Machine-learning estimates, not calculations

Crystal, Method, Remark, W_sep [J/m^2]
cubic DyH2(111)/tetragonal In(101) stack, ML-estimated r²SCAN+rVV10, -, 1.41
Im-3m V(110) on R3m ZrCl2(0001), ML-estimated r²SCAN+rVV10, this method failed a lab check: work of separation, 0.33
cubic LaRh2(111)/hexagonal Nb2GaC(0001) stack, ML-estimated r²SCAN+rVV10, -, 3.38
cubic TaC(100)/cubic Co(110) stack, ML-estimated r²SCAN+rVV10, -, 2.78
hexagonal SrTa4O11(10-12)/rhombohedral CsICl2(01-12) stack, ML-estimated r²SCAN+rVV10, -, 0.53
monoclinic Ni3Sn4(001)/orthorhombic NiB(111) stack, ML-estimated r²SCAN+rVV10, -, 2.33
cubic Co2FeAl(110)/orthorhombic Hf3AlN(001) stack, ML-estimated r²SCAN+rVV10, -, 3.73
cubic Ge(100)/cubic ScN(100) stack, ML-estimated r²SCAN+rVV10, -, 0.97